# Machine-learning estimates for materials that may not exist (not simulated directly)

## Ag2Se3Si (Cc), silver diffusion via vacancies, ion charge: 1, path: the easiest
ML-HSE06 on a learned potential's paths results
activation energy for migration: 0.20 eV

## Ca3Hf3ScSe4Te4 (P-3m1)
ML-r2SCAN results
bulk modulus K: 67 GPa